Predictions of a model fitted to DFT for known or invented materials.

ML-r²SCAN+rVV10 shifted to the HSE06 gap run on FrRbTl₂Br₄ [P2/m] finished: static refractive index n(0) = 1.87
ML-r²SCAN+rVV10 shifted to the HSE06 gap run on Cd₂Sn₂As₃P [C2] finished: static refractive index n(0) = 3.54
ML-r²SCAN+rVV10 shifted to the HSE06 gap run on Ac₃AlS₆ [Cmc2₁] finished: static refractive index n(0) = 2.26
ML-r²SCAN+rVV10 shifted to the HSE06 gap run on Si4H12BN [P-1] finished: static refractive index n(0) = 1.71
ML-r²SCAN shifted to the HSE06 gap with spin–orbit coupling run on KCdAu₃(BSe)₆ [P312] finished: static refractive index n(0) = 2.59
ML-r²SCAN+rVV10 shifted to the HSE06 gap run on K₃Rb₂TlSnI₈ [C2/c] finished: static refractive index n(0) = 1.95
ML-r²SCAN+U shifted to the HSE06 gap run on FeNb₃(TaO₄)₆ [P1] finished: static refractive index n(0) = 2.10
ML-r²SCAN+rVV10 shifted to the HSE06 gap run on K₂HgSiTe₂S₂ [C2] finished: static refractive index n(0) = 2.42
ML-r²SCAN shifted to the HSE06 gap run on Sr₂USbO₆ [P2₁/c] finished: static refractive index n(0) = 2.10
ML-r²SCAN shifted to the HSE06 gap run on CsCd(NO₂)₃ [P6̄m2] finished: static refractive index n(0) = 1.68
ML-r²SCAN shifted to the HSE06 gap with spin–orbit coupling run on RaSr₂Sb₂ [P3̄m1] finished: static refractive index n(0) = 2.69
ML-r²SCAN shifted to the HSE06 gap run on Na₄BaUSi₄O₁₄ [P1] finished: static refractive index n(0) = 1.63
ML-r²SCAN+U shifted to the HSE06 gap run on CaMg₆CuO₈ [P4/mmm] finished: static refractive index n(0) = 1.83
ML-r²SCAN+rVV10 shifted to the HSE06 gap run on N₁₀H₁₄O₅ [P1̄] finished: static refractive index n(0) = 1.65
ML-r²SCAN+rVV10 shifted to the HSE06 gap run on Ba₈BiTe₅P₅ [P2₁/m] finished: static refractive index n(0) = 2.79
ML-r²SCAN shifted to the HSE06 gap run on Zn4SiN4 [P21/m] finished: static refractive index n(0) = 2.41